Within ML-r²SCAN, the (2 2 1) face of RuMg₂Sc₃ [Cmmm] is found to have an adsorption energy E_ads of O at the r2SCAN level of -3.54 eV. an In(110) [I4/mmm]/SiGe(110) [F4̄3m] stack was studied in ML-r²SCAN+rVV10 with HSE06 band edges (remark: this method failed a lab check), where its Schottky barrier to the conduction band equals 0.85 eV. Within ML-r²SCAN+rVV10, amorphous Al48Zr31La21 oxynitride with 17% N (remark: a learned potential made the glass) is found to have an elastic modulus of 122 GPa. Within ML-HSE06+SOC, the junction between InAs₁₋ₓPₓ (x = 0.25) and AlSb on InAs(110) (remark: this method failed a lab check) is found to have a VBM of InAs₀.₇₅P₀.₂₅ relative to AlSb of -0.35 eV.